Estimated by a model fitted to DFT

monoclinic HfO2 in P21/c, C on Hf's site next to interstitial Li; ML-estimated hybrid DFT (HSE06) (remark: shallow levels aren't counted); (2+/3+) defect level above the top of the valence band 0.17 eV